{"compound": "film of Rh (110) on PtSi (101)", "method": "ML-r²SCAN+rVV10", "contact potential [eV]": -0.5}
{"compound": "NaHg2O2I", "space_group": "P6222", "method": "ML-r2SCAN", "estimated gap slope with log volume [eV]": -1.0}
{"compound": "trigonal C2HfSr2V3", "space_group": "P3m1, no. 156", "method": "ML-r2SCAN", "states at Fermi level [per eV per atom]": 0.58}
{"compound": "(131)-oriented orthorhombic Al2AuHf3 surface", "space_group": "Cmmm, no. 65", "method": "ML-r2SCAN", "tensile surface stress averaged over directions [N/m]": 2.0}
{"compound": "rhombohedral Bi6Ir5O25V", "space_group": "R-3m, no. 166", "method": "ML-r²SCAN+rVV10", "lead of parallel spins over the best other order [meV per magnetic atom]": -2}
{"compound": "triclinic Au8Bi3CdSb7Sr4", "space_group": "P1, no. 1", "method": "ML-r²SCAN+rVV10", "least unscreened plasma energy over polarisations [eV]": 1.6}
{"compound": "cubic AsAuTiZn", "space_group": "F-43m, no. 216", "method": "ML-r2SCAN", "hydrostatic bulk modulus [GPa]": 115}
{"compound": "hexagonal AlC2W3", "space_group": "P63/mmc, no. 194", "method": "ML-r2SCAN", "resistivity times mean free path along worst axis [×10⁻¹⁶ Ω m²]": 27}
{"compound": "Rh3RuBi4", "space_group": "P2/m", "method": "ML-r2SCAN", "resistivity times mean free path along worst axis [×10⁻¹⁶ Ω m²]": 16}
{"compound": "orthorhombic In2MgMn2", "space_group": "Pmmn, no. 59", "method": "ML-r2SCAN", "interband ε2 (1.5 eV)": 31}
{"compound": "Zn3Te2Br2", "space_group": "I213", "method": "ML-r²SCAN+rVV10", "Young's modulus [GPa]": 29}
{"compound": "triclinic Cr2F8FeSn", "space_group": "P-1, no. 2", "method": "ML-r²SCAN+U", "estimated least direct gap [eV]": 1.9}
{"compound": "tetragonal Hf2MgZr3", "space_group": "P4/mmm, no. 123", "method": "ML-r2SCAN", "elastic constant (C33) [GPa]": 103}
{"compound": "orthorhombic Cu12Ga10Nb3Zr3", "space_group": "Immm, no. 71", "method": "ML-r2SCAN", "lowest plasmon [eV]": 16}
{"compound": "rhombohedral ordered Bi2Se1.5S1.5", "space_group": "R3m, no. 160", "system": "temp. 300 K", "method": "ML-r²SCAN+rVV10", "heat capacity weighted anharmonic linewidth percent of frequency": 3.9}
{"compound": "orthorhombic ordered Ga0.2Al0.8P", "space_group": "Imm2, no. 44", "system": "Mg dopant on an Al site, at the chemical potential limit most favorable to the defect", "method": "ML-r²SCAN with HSE06 band edges", "remark": "further charges may be stable", "formation energy with Fermi level at valence band top (charge -1) [eV]": 1.8}
{"compound": "hexagonal Co7Fe8Ge8Ni", "space_group": "P6/mmm, no. 191", "method": "ML-r2SCAN", "elastic constant (C11) [GPa]": 279}
{"compound": "orthorhombic NiPtZr", "space_group": "Cmcm, no. 63", "method": "ML-r2SCAN", "lowest plasma frequency [eV]": 3.2}
{"compound": "tetragonal I5RbSr2", "space_group": "I4/mcm, no. 140", "method": "ML-r²SCAN + SOC", "conduction spin splitting [meV]": 0}
{"compound": "orthorhombic IO4Y3", "space_group": "Cmcm, no. 63", "method": "ML-r2SCAN", "gap slope with pressure [meV/GPa]": 40}
{"compound": "GeSnO3", "space_group": "R3m", "method": "ML-r²SCANh", "estimated least direct gap [eV]": 3.8}
{"compound": "monoclinic Cu4PtZn5", "space_group": "Cc, no. 9", "method": "ML-r2SCAN", "absorption of a small sphere in water (700 to 1350 nm) [μm²/μm³]": 1.6}
{"compound": "film of In (001) on AlB2-type LuSi2 (11-20), lattice match 3", "method": "ML-r²SCAN+rVV10", "contact potential [eV]": 0.0}
{"compound": "orthorhombic As4RuU", "space_group": "Cmmm, no. 65", "method": "ML-r2SCAN", "elastic constant (C11) [GPa]": 240}
{"compound": "NaZnSnSb", "space_group": "P212121", "method": "ML-r2SCAN", "largest harvesting figure [GPa]": 0.3}
{"compound": "tetragonal IrNiRh2", "space_group": "I4/mmm, no. 139", "method": "ML-r2SCAN", "Curie Weiss temperature [K]": 118}
{"compound": "hexagonal B2Ba3O12Ru3", "space_group": "P-62m, no. 189", "method": "ML-r²SCAN shifted to the HSE06 gap", "birefringence at 589 nm": 1.1}
{"compound": "hexagonal C2Lu", "space_group": "P63/mmc, no. 194", "method": "ML-r2SCAN", "cohesive energy with spin-orbit coupling [eV/atom]": 6.9}
{"compound": "CuAu(101) on Ca-ended CaZrO3(010) (orthorhombic perovskite structure)", "method": "ML-r²SCAN+rVV10", "remark": "this method failed a lab check", "work of adhesion (at most twice the metal's surface energy) [J/m²]": 1.0}
{"compound": "monoclinic CdRa2Se4Sr", "space_group": "P2/m, no. 10", "system": "temp. 300 K", "method": "ML-r²SCAN+rVV10", "isochoric heat capacity [MJ/(m³ K)]": 1.3}
{"compound": "monoclinic CuHf2La6Ni8P17", "space_group": "P2, no. 3", "method": "ML-r2SCAN", "universal anisotropy index": 0.11}
{"compound": "tetragonal BeSnTe4Tl2", "space_group": "I-42m, no. 121", "method": "ML-r²SCAN + SOC", "r2SCAN gap with the coupling [eV]": 0.4}